Properties predicted by machine learning for materials that may not exist (not simulated directly)

Q: What does ML-r²SCAN give for GdIn3O6 (No. 7) (remark: without LO-TO splitting)?
A: The highest optical phonon frequency at Γ is 627 cm^-1.

Q: What does ML-r²SCAN give for Ca3TiW10N12 (No. 164)?
A: The intraband plasma frequency is 2.76 eV.

Task: estimate the ML-r2SCAN+rVV10 result for RbNbCl6 (No. 15).
Answer: electron band mass 4.0 m_0

Q: What does an ML model of the study of adsorption in HSE06+D4 (starting from r2SCAN+rVV10's structures) give for a (11-20)-oriented surface of Ti2S3 (No. 167)?
A: The ΔE_ads of S (HSE06-D4) is -0.85 eV.

Task: estimate the ML-r2SCAN+rVV10 result for C14H16N2O8Zn (No. 2).
Answer: effective mass of holes 9.9 m_0

Q: What does ML-r²SCAN give for a (110)-oriented surface of ZrNb7 (No. 229)?
A: The γ_surf is 2.08 J m⁻².

Q: What does ML-r²SCAN give for a (11-22)-oriented surface of AcSiSbO6 (No. 149)?
A: The γ_surf is 1.11 J m⁻².

Q: What does ML-r2SCAN+U+rVV10 give for a (011)-oriented surface of CeMoO4Br (No. 7)?
A: The ionization potential (IP) is 6.01 eV.

Task: estimate the ML-r²SCAN result for Mn2Cr6H (No. 225).
Answer: B0 93 GPa

Q: What does ML-r²SCAN give for a (0001)-oriented surface of Ba3La2Te6 (No. 167)?
A: The ionization potential (IP) is 4.61 eV.

Q: What does ML-r²SCAN give for CaGa2HfO6 (No. 155)?
A: The E_f is -2.81 eV atom⁻¹.

Task: estimate the ML-r²SCAN result for MgCu2In2 (No. 164).
Answer: estimated energy gap 0.00 eV

Q: What does ML-r²SCAN give for a (110)-oriented surface of Na4Mg2In3Br7Cl6 (No. 36)?
A: The ionization potential (IP) is 6.04 eV.

Task: estimate the ML-PBEsol+U result for TlScW2O8 (No. 15).
Answer: static k value 22.2

Task: estimate the ML-r²SCAN result for CaCdF4 (No. 141).
Answer: E_f -3.36 eV atom⁻¹

Task: estimate the ML-r²SCAN result for a (221)-oriented surface of ErThSi2 (No. 15).
Answer: E_vac − EF 3.43 eV

Task: estimate the ML-r2SCAN+rVV10 result for I4/mmm Ba4Sb2O(101) on Fddd TiSi2(001), fit 3 (remark: this method failed a lab check).
Answer: interface separation energy 1.09 J m⁻²

Q: What does ML-r²SCAN give for a (101)-oriented surface of HoFe2F2 (No. 127)?
A: The γ_surf is 0.82 J m⁻².

Q: What does ML-HSE06 with spin–orbit coupling give for ZnCdSe (Zn content 50%)/Hg0.375Cd0.375Mg0.25S0.625Se0.375, pseudomorphic on In0.75Al0.25As(001) (remark: this method failed a lab check)?
A: The valence band lineup (first layer measured from the second layer) is 0.23 eV.

Task: estimate the ML-r2SCAN+rVV10 result for a (11-26)-oriented surface of CsPrTe2 (No. 166).
Answer: γ_surf 0.42 J m⁻²

Task: estimate the ML-r²SCAN result for VCoAs (No. 189).
Answer: intraband plasma frequency 1.09 eV

Q: What does ML-r²SCAN give for a (101)-oriented surface of SrPdAl3 (No. 63)?
A: The E_vac − EF is 3.68 eV.

Task: estimate the ML-r2SCAN+rVV10 and PBEsol result for NaGdS4 (No. 125).
Answer: static k value 11.4

Q: What does ML-r2SCAN+U give for Ra3Mn2RuO9 (No. 160)?
A: The effective mass of holes is 8.3 m_0.

Task: estimate the ML-r2SCAN+rVV10 with HSE06 band edges result for Au (110) (Fm-3m) on Cu2ZnGeS4 (001) (I-42m) (remark: this method failed a lab check).
Answer: ΦBn 0.69 eV

Q: What does ML-r2SCAN with HSE06's shift give for (HfO2)0.557(Al2O3)0.266(GeO2)0.177 glass (remark: a learned potential made the glass; this method failed a lab check)?
A: The estimated band gap energy by the Tauc method is 5.48 eV.

Task: estimate the ML-r²SCAN result for Mg2Si2AsP3 (I-42d) (remark: without LO-TO splitting).
Answer: highest optical phonon frequency at Γ 470 cm^-1

Task: estimate the ML-r2SCAN with HSE06 band edges result for Se substituting for P in SrGe2P2 (No. 105) (remark: further charges may be stable).
Answer: (+/0) defect level above the top of the valence band 1.15 eV

Task: estimate the ML-r²SCAN result for CdCaO2 (I-42d) (at 300 K).
Answer: κL (isotopically pure) 10.0 W/mK

Q: What does ML-r²SCAN give for Si–La–O glass (32.2 at.% Si, 1.3 at.% La and 66.4 at.% O) (remark: a learned potential made the glass)?
A: The form. energy is -2.95 eV atom⁻¹.

Task: estimate the ML-HSE06 result for In3Te5O (No. 113).
Answer: estimated energy gap 0.04 eV

Task: estimate the ML-r2SCAN with HSE06's shift result for amorphous Y63Si19Zr18 oxide (remark: a learned potential made the glass; this method failed a lab check).
Answer: estimated band gap energy by the Tauc method 5.52 eV